However they are worded, all statements below give machine-learned estimates of the named method's results, not calculations or measurements. Some random noise has been added.

For C at an interstitial site and the Si-on-Zn substitution on neighbouring sites in ZnTe (F-43m), the association energy (energy released on pairing, with all species neutral) at the estimated HSE06 level of theory is 2.6 eV.
The estimated HSE06 result for the capture energy (drop in energy on adding one neutral interstitial to the neutral cluster) of Si containing one W atom in an interstitial position attached to a monovacancy with one Zn substituted in its first shell is 2.59 eV.
We consider the Pd(001)/Sr-ended orthorhombic perovskite-type SrSnO3(010) boundary decorated with N impurities at 1.1e15 cm⁻² (remark: not checked against measurements), for which the estimated r2SCAN film-substrate work of separation (including relaxation, with the impurity remaining on the surface where it is more stable) is about 0.1 J/m2.
Next is Cr(110)/FeB-type TiB(101) with Cl at 3/4 monolayer coverage between film and substrate (remark: this method has passed no lab check, and failed one on pairs that react), where estimated r2SCAN+rVV10 puts the relaxed work of separation (impurity left on the energetically preferred surface) at 1.7 J/m2.
In the estimated r2SCAN description of the ZrGe/SiGe(110) heterointerface hosting the S-on-Si substitution (remark: an idealized interface), the interface segregation energy is -2.8 eV.
If you need the binding energy (neutral pair relative to its separate neutral parts, positive if bound) for the first-neighbour pair formed by the Cr interstitial and an interstitial B atom in AlN (P63mc), estimated HSE06 gives 1.17 eV.
Within the estimated r2SCAN approximation, the film-substrate work of separation (including relaxation, with the impurity remaining on the surface where it is more stable) for Rh(111) deposited over H at an areal density of 2.9 nm^-2 on La2SiO5(100) (X1 oxyorthosilicate structure) (remark: not checked against measurements) takes the value about 0.6 J/m².
According to estimated r2SCAN, the work of separation (relaxed, with the impurity staying on whichever surface gives the lower energy) for the Tl(0001)/rock salt-type TiC(001) junction incorporating 0.64 ML of H (remark: not checked against measurements) equals 0.28 J/m2.
